Crystal & Space group & Case & Functional & Remark & Result \\
\hline
HfMo$_{16}$O$_{64}$Zr$_7$ & C2/m & - & ML-rev-vdW-DF2 & - & formation energy from the elements -2.46 eV atom⁻¹ \\
As$_2$CaZn$_2$ & P$\bar{3}$m1 & N substituting for As (N$_{As}$), in the growth limit that most favours this defect & ML-r2SCAN with HSE06 band edges & further charges may be stable & E$_{form}$ (E$_F$ at midgap) 1.60 eV \\
P6$_3$/mmc Co(10$\bar{1}$0)/I$\bar{4}$2d ZnGeP$_2$(101) interface & - & - & ML-r2SCAN+rVV10 with HSE06 band edges & this method failed a lab check & Schottky barrier to the conduction band 1.19 eV \\
Zr(0001)–1L BiOBr interface & - & - & ML-r2SCAN+rVV10 & - & unrelaxed work of separation W$_{sep}$ 1.59 J/m^2 \\
AgGaMoS$_4$ & I$\bar{4}$2d & Cl substituting for S (Cl$_{S}$), in the growth limit that most favours this defect & ML-r2SCAN with HSE06 band edges & further charges may be stable & E$_{form}$ (E$_F$ at midgap) 1.01 eV \\
CaAg4MgS4 & P-3m1 & - & ML-DFT (r2SCAN) & - & predicted energy gap 0.99 eV \\
As$_7$Eu$_2$Ge$_7$O$_{49}$Pt$_7$Ru$_2$ (10$\bar{1}$3) & P3m1 & - & ML-DFT (r2SCAN) & - & vacuum work function 6.03 eV \\
OSe$_4$Sr$_5$ & I4 & - & ML-hybrid DFT (HSE06) & - & high-frequency dielectric constant 4.45 \\
Ba$_4$Se$_{40}$Ta$_{25}$ & P2/m & - & ML-DFT (r2SCAN) & - & formation energy from the elements -1.09 eV atom⁻¹ \\
CsF$_6$MgRb$_3$ & R$\bar{3}$c & F vacancy (V$_{F}$) diffusion, ion charge: -1, path: the easiest & ML-r2SCAN on a learned potential's paths & - & diffusion energy barrier 0.29 eV \\
Ti$_2$CCl$_2$–1L GaS interface & - & - & ML-r2SCAN+rVV10 with HSE06 band edges & this method failed a lab check & Schottky barrier to the conduction band 1.10 eV \\
Tc$_3$Mg electrode on a-ZrO$_2$ & - & - & ML-DFT (r2SCAN) & a learned potential made the glass & unrelaxed work of separation 2.58 J/m^2 \\
Ag$_2$BiCa$_8$ & C2/m & - & ML-DFT (r2SCAN) & - & predicted energy gap 0.00 eV \\
AsCo$_3$Ga$_2$Ta$_2$W & C222 & evaluated at temperature T = 300 K & ML-DFT (r2SCAN) & - & isotopically pure lattice thermal conductivity 18.4 W/(m K) \\
ordered Cs$_{0.5}$Na$_{1.5}$Te$_5$ (101) & P2$_1$/c & - & ML-DFT (r2SCAN) & - & surface formation energy 0.17 J/m^2 \\
CsRbSnS3 & C2/m & - & ML-r2SCAN+rVV10 & - & predicted energy gap 2.74 eV \\